Machine-learning estimates, not calculations

## Sc2O2S (0001) (P63/mmc) grown on Sb2TeSe2 (0001) (R3m)
surrogate r2SCAN+rVV10 results
work of separation W_sep: 0.27 J m⁻²

## CdO (100) (Fm-3m) grown on Ca4Sb2O (001) (I4/mmm)
surrogate r2SCAN+rVV10 results
work of separation W_sep: 1.11 J m⁻²

## I-42d CuInSe2(110) on Pm-3m SrTiO3(110)
surrogate r2SCAN+rVV10 results
work of separation W_sep: 0.97 J m⁻²

## Ru (10-11) (P63/mmc) grown on GdScO3 (110) (Pnma)
surrogate r2SCAN+rVV10 results
remark: this method failed a lab check: work of separation
work of separation W_sep: 1.84 J m⁻²

## PrMg2 (111) (Fd-3m) grown on TiTc (100) (Pm-3m)
surrogate r2SCAN+rVV10 results
work of separation W_sep: 3.52 J m⁻²

## P63/mmc Nb2AlC(0001) on Cmcm TlI(111)
surrogate r2SCAN+rVV10 results
remark: this method failed a lab check: work of separation
work of separation W_sep: 1.33 J m⁻²

## Hf3Te2 (001) (I4/mmm) grown on BaGeF6 (10-10) (R-3m)
surrogate r2SCAN+rVV10 results
remark: this method failed a lab check: work of separation
work of separation W_sep: 0.21 J m⁻²

## Ti3InN (110) (Pm-3m) grown on Rb2HgO2 (001) (I4/mmm)
surrogate r2SCAN+rVV10 results
remark: this method failed a lab check: work of separation
work of separation W_sep: 3.37 J m⁻²

## ZnAl2O4 (110) (Fd-3m) grown on InGaO3 (0001) (P63/mmc)
surrogate r2SCAN+rVV10 results
work of separation W_sep: 2.2 J m⁻²

## BaTiO3 (100) (P4mm) grown on YCrO3 (001) (Pnma)
surrogate r2SCAN+rVV10 results
work of separation W_sep: 1.57 J m⁻²

## Nb2AlC (0001) (P63/mmc) grown on Cu2O (111) (Pn-3m)
surrogate r2SCAN+rVV10 results
remark: this method failed a lab check: work of separation
work of separation W_sep: 4.53 J m⁻²

## BaTiO3 (110) (P4mm) grown on AlGaAs2 (100) (P-4m2) [zincblende (110)]
surrogate r2SCAN+rVV10 results
work of separation W_sep: 1.7 J m⁻²

## Pm-3m RuAl(111) on P63/mmc Ti3AlC2(0001)
surrogate r2SCAN+rVV10 results
work of separation W_sep: 5.02 J m⁻²

## ZrRu (100) (Pm-3m) grown on Ga2O3 (10-11) (R-3c)
surrogate r2SCAN+rVV10 results
remark: this method failed a lab check: work of separation
work of separation W_sep: 3.56 J m⁻²

## Fm-3m Au(100) on Pa-3 ZnSe2(100)
surrogate r2SCAN+rVV10 results
remark: this method failed a lab check: work of separation
work of separation W_sep: 0.88 J m⁻²

## Fe(110) on Mo2N(100) (anti-anatase structure)
surrogate r2SCAN+rVV10 results
remark: this method has passed no lab check, and failed one on pairs that react
work of separation W_sep: 4.05 J m⁻²

## TaB2 (10-11) (P6/mmm) grown on ZnTe (111)B (F-43m)
surrogate r2SCAN+rVV10 results
remark: this method failed a lab check: work of separation
work of separation W_sep: 0.74 J m⁻²

## IrGe4 (0001) (P3121) grown on Ag (111) (Fm-3m)
surrogate r2SCAN+rVV10 results
work of separation W_sep: 1.84 J m⁻²

## I41md TaP(103) on Ama2 Sr2SnS4(010)
surrogate r2SCAN+rVV10 results
remark: this method failed a lab check: work of separation
work of separation W_sep: 0.65 J m⁻²

## ScNbO4 (010) (P2/c) grown on HfO2 (100) (Pca21)
surrogate r2SCAN+rVV10 results
work of separation W_sep: 2.8 J m⁻²

## Ni3N (0001) (P6322) grown on CoB (001) (Pnma)
surrogate r2SCAN+rVV10 results
work of separation W_sep: 4.62 J m⁻²

## TiTe2 (0001) (P-3m1) grown on CaPtF6 (01-12) (R-3)
surrogate r2SCAN+rVV10 results
remark: this method failed a lab check: work of separation
work of separation W_sep: 0.21 J m⁻²

## CuS2 (100) (Pa-3) grown on NbFeSb (110) (F-43m)
surrogate r2SCAN+rVV10 results
remark: this method failed a lab check: work of separation
work of separation W_sep: 2.16 J m⁻²

## TiRu (100) (Pm-3m) grown on ZnSe2 (100) (Pa-3)
surrogate r2SCAN+rVV10 results
remark: this method failed a lab check: work of separation
work of separation W_sep: 3.52 J m⁻²

## Pt (111) (Fm-3m) grown on Ni2Si (101) (Pnma)
surrogate r2SCAN+rVV10 results
work of separation W_sep: 4.29 J m⁻²

## CoGe2 (110) (Cmce) grown on Sr2Nb5O9 (001) (P4/mmm)
surrogate r2SCAN+rVV10 results
work of separation W_sep: 1.75 J m⁻²

## P212121 BeO2H2(101) on F-43m CdTe(111)B
surrogate r2SCAN+rVV10 results
work of separation W_sep: 0.45 J m⁻²

## NiMnSb (110) (F-43m) grown on Ru (0001) (P63/mmc)
surrogate r2SCAN+rVV10 results
work of separation W_sep: 3.64 J m⁻²

## HgIn (10-14) (R-3m) grown on YbHg (100) (Pm-3m)
surrogate r2SCAN+rVV10 results
work of separation W_sep: 2.19 J m⁻²

## Fm-3m YH2(111) on P-3m1 Ta2C(01-11)
surrogate r2SCAN+rVV10 results
work of separation W_sep: 2.11 J m⁻²

## NbSb2 (10-1) (C2/m) grown on GeSe (100) (Pnma)
surrogate r2SCAN+rVV10 results
remark: this method failed a lab check: work of separation
work of separation W_sep: 0.47 J m⁻²

## Cmc21 WP2(010) on R-3c Ga2O3(01-12)
surrogate r2SCAN+rVV10 results
remark: this method failed a lab check: work of separation
work of separation W_sep: 0.83 J m⁻²